# Properties predicted by machine learning

Calculations on monoclinic SmMoO₄Cl [C2/m, No. 12] with ML-r2SCAN yield a ΔH_f of -2.74 eV per atom.
With ML-r2SCAN, we obtain for a dilute Al solute in Ag [Fm-3m] an enthalpy of dissolution of the solute from its elemental form of -0.16 eV.
Calculations on a substitutional N impurity at the S site in stannite Ag₂CdSnS₄ with ML-DD-RSH-CAM (remark: further charges may be stable) yield a trap level E_t − E_v (0/-) of 1.07 eV.
With ML-r2SCAN, we obtain for orthorhombic La₂IrPdIn₄ [Amm2, No. 38] a ΔH_f of -0.74 eV per atom.